Estimates for ideal, clean interfaces

tetragonal AgAlSe<sub>2</sub>(101)/hexagonal InGaO<sub>3</sub>(11-20) interface; surrogate r2SCAN+rVV10; work of separation: 1.5 J/m²
I4_1/a SrMoO4 (101) grown on I222 Ag2BaSnSe4 (001); surrogate r2SCAN+rVV10; work of separation: 0.4 J/m²
KCl(110) (rock salt type)–Pt(111) interface; surrogate r2SCAN+rVV10 (remark: this method failed a lab check: a work of adhesion's change between two substrates); work of separation: 0.6 J/m²
orthorhombic TiB(001)/tetragonal Mo<sub>3</sub>B<sub>2</sub>(201) interface; surrogate r2SCAN+rVV10; work of separation: 5 J/m²
cubic Cr(111)/cubic TbHg(110) interface; surrogate r2SCAN+rVV10; work of separation: 2.9 J/m²
Ca(001) on BN(0001) (layered boron nitride structure); surrogate r2SCAN+rVV10 (remark: this method failed its lab check); work of separation: 0.2 J/m²
P63/mmc C(0001) on Pm-3m BaNbO3(100); surrogate r2SCAN+rVV10; work of separation: 1 J/m²
R-3m PdCoO2(0001) on P42/mnm TaO2(110); surrogate r2SCAN+rVV10; work of separation: 2.7 J/m²